Estimated by a model fitted to DFT

surrogate r²SCAN+rVV10 gives face-centered cubic Rh(111) on orthorhombic Sb₂S₃(101) (remark: this method failed a lab check: work of separation) an interface separation energy of 2.1 J/m2.
surrogate r²SCAN+rVV10 predicts that tetragonal Pt₂Si(100) on cubic FeNi₃(110) has an interface separation energy of 3.5 J/m2.
surrogate r²SCAN+rVV10 predicts that FeB-type ZrGe(110) on layered perovskite Ca₃Ti₂O₇(100) (remark: this method failed a lab check: work of separation) has an interface separation energy of 1.2 J/m2.
surrogate r²SCAN+rVV10 predicts that Cmcm YGe3(001) on Fm-3m Mg2Ge(111) (remark: this method failed a lab check: work of separation) has an interface separation energy of 1.1 J/m2.
surrogate r²SCAN+rVV10 predicts that orthorhombic Y₃Ge₅(001) on bcc Cr(100) has an interface separation energy of 3.2 J/m2.
surrogate r²SCAN+rVV10 predicts that I4/mmm ZrAl3(001) on Fm-3m KBr(100) (remark: this method failed a lab check: work of separation) has an interface separation energy of 0.3 J/m2.
surrogate r²SCAN+rVV10 predicts that Co2Si-type Ni₂Ge(001) on face-centered cubic Pt(110) has an interface separation energy of 4.7 J/m2.
surrogate r²SCAN+rVV10 predicts that hexagonal K₃P(101̄0) on tetragonal MnF₂(100) has an interface separation energy of 0.9 J/m2.
surrogate r²SCAN+rVV10 predicts that β-Mn-type Mo₃Al₂C(110) on cubic CoAl(110) has an interface separation energy of 3.8 J/m2.
surrogate r²SCAN+rVV10 predicts that bixbyite Dy₂O₃(110) on orthorhombic perovskite GdGaO₃(100) has an interface separation energy of 2 J/m2.
surrogate r²SCAN+rVV10 predicts that tetragonal Ca₄As₂O(101) on cubic ZnTe(100) has an interface separation energy of 1 J/m2.
surrogate r²SCAN+rVV10 gives tetragonal ScVO₄(100) on tetragonal Pr₂O₂Te(101) an interface separation energy of 0.8 J/m2.